# Surrogate-model predictions for possibly hypothetical materials (not simulated directly)

[ML-r2SCAN+U] CaNiF4 [Cmc21], at T = 300 K: isochoric heat capacity = 2.83 MJ/(m³ K)